Surrogate-model predictions

ML-r2SCAN+rVV10 run on P-4m2 AlInAs2(100) [zincblende (110)] on P4/nmm NdOBr(001) finished: work of separation per unit area = 0.27 J/m^2
ML-r2SCAN+rVV10 run on HfMo2(110) [Fd-3m] on K3AuO(110) [Pm-3m] (remark: this method failed a lab check: work of separation) finished: work of separation per unit area = 2.15 J/m^2
ML-r2SCAN+rVV10 run on SrNb4O6(001) [P4/mmm] on LaAsTe(101) [Pnma] (remark: this method failed a lab check: work of separation) finished: work of separation per unit area = 1.21 J/m^2
ML-r2SCAN+rVV10 run on Ni(100) [Fm-3m] on InSb(110) [F-43m] (remark: this method failed a lab check: work of separation) finished: work of separation per unit area = 2.41 J/m^2
ML-r2SCAN+rVV10 run on Sn(100) [I41/amd] on Si(110) [Fd-3m] (remark: this method failed a lab check: work of separation) finished: work of separation per unit area = 1.65 J/m^2
ML-r2SCAN+rVV10 run on MgH2(100) [P42/mnm] on CaCN2(11-20) [R-3m] finished: work of separation per unit area = 0.57 J/m^2
ML-r2SCAN+rVV10 run on TiH2(112) [I4/mmm] on LaPt2(110) [Fd-3m] finished: work of separation per unit area = 2.4 J/m^2
ML-r2SCAN+rVV10 run on MgSc2S4(100) [Fd-3m] on TiO2(112) [I41/amd] finished: work of separation per unit area = 1.1 J/m^2
ML-r2SCAN+rVV10 run on Ca(001) coating on olivine-type BeAl2O4(100) (remark: this method failed a lab check: a work of adhesion's change between two substrates) finished: interface separation energy = 1.81 J/m^2
ML-r2SCAN+rVV10 run on Pt(111) [Fm-3m] on FeAl6(001) [Cmcm] finished: work of separation per unit area = 5 J/m^2
ML-r2SCAN+rVV10 run on Co(100) [Fm-3m] on ZnAl2S4(111) [Fd-3m] (remark: this method failed a lab check: work of separation) finished: work of separation per unit area = 1.48 J/m^2
ML-r2SCAN+rVV10 run on Pnma Co2Si(100) on Pm-3m Na3OCl(100) (remark: this method failed a lab check: work of separation) finished: work of separation per unit area = 2.14 J/m^2
ML-r2SCAN+rVV10 run on I4/mmm TiAl3(101) on Fm-3m LiCl(100) (remark: this method failed a lab check: work of separation) finished: work of separation per unit area = 0.38 J/m^2
ML-r2SCAN+rVV10 run on Fm-3m Ni(100) on Pnma Sr2Si(100) (remark: this method failed a lab check: work of separation) finished: work of separation per unit area = 1.3 J/m^2
ML-r2SCAN+rVV10 run on MgAg(110) [Pm-3m] on NiSi2(110) [Fm-3m] finished: work of separation per unit area = 1.87 J/m^2
ML-r2SCAN+rVV10 run on FeAl3Si2(110) [Pbcn] on Tl(10-11) [P63/mmc] finished: work of separation per unit area = 1.14 J/m^2
ML-r2SCAN+rVV10 run on ScSe(100) [Fm-3m] on Ti3AlC2(0001) [P63/mmc] finished: work of separation per unit area = 2.49 J/m^2
ML-r2SCAN+rVV10 run on TiGa3(001) [I4/mmm] on HfC(100) [Fm-3m] finished: work of separation per unit area = 2.2 J/m^2
ML-r2SCAN+rVV10 run on Cd2GeAs4(001) [Pnma] on Er2O2Se(01-11) [P-3m1] finished: work of separation per unit area = 0.55 J/m^2
ML-r2SCAN+rVV10 run on Pd(001) coating on TiSi2(001) (C54 type) (remark: this method has passed no lab check, and failed one on pairs that react) finished: interface separation energy = 4.47 J/m^2
ML-r2SCAN+rVV10 run on Ti6O(10-10) [P-31c] on ZnGeN2(100) [Pna21] (remark: this method failed a lab check: work of separation) finished: work of separation per unit area = 3.82 J/m^2
ML-r2SCAN+rVV10 run on TaO2(100) [P42/mnm] on HfH2(112) [I4/mmm] finished: work of separation per unit area = 1.92 J/m^2
ML-r2SCAN+rVV10 run on ScB12(100) [Fm-3m] on Fe4N(100) [Pm-3m] finished: work of separation per unit area = 5.55 J/m^2
ML-r2SCAN+rVV10 run on CuPd(110) coating on Co2Si-type Ni2Si(210) (remark: this method has passed no lab check, and failed one on pairs that react) finished: interface separation energy = 3.8 J/m^2
ML-r2SCAN+rVV10 run on IrSi(101) [Pnma] on Ca2Al2O5(110) [Ima2] (remark: this method failed a lab check: work of separation) finished: work of separation per unit area = 1.46 J/m^2
ML-r2SCAN+rVV10 run on In(101) on SnO2(100) (rutile structure) (remark: this method failed a lab check: a work of adhesion's change between two substrates) finished: interface separation energy = 1.01 J/m^2
ML-r2SCAN+rVV10 run on MgCu2(100) [Fd-3m] on RuAl(100) [Pm-3m] finished: work of separation per unit area = 3.95 J/m^2
ML-r2SCAN+rVV10 run on P-3m1 MgI2(0001) on Fm-3m LiCl(100) finished: work of separation per unit area = 0.21 J/m^2
ML-r2SCAN+rVV10 run on Ta2Te3(20-1) [C2/m] on BeAl2O4(100) [Pnma] (remark: this method failed a lab check: work of separation) finished: work of separation per unit area = 0.5 J/m^2
ML-r2SCAN+rVV10 run on Nb2GaC(0001) [P63/mmc] on La2SiO5(010) [P21/c] (remark: this method failed a lab check: work of separation) finished: work of separation per unit area = 1.5 J/m^2
ML-r2SCAN+rVV10 run on TaSb2(20-1) [C2/m] on PdGe(011) [Pnma] finished: work of separation per unit area = 1.54 J/m^2
ML-r2SCAN+rVV10 run on P21/c MoO2(010) on P-6m2 LiPd(0001) finished: work of separation per unit area = 2.61 J/m^2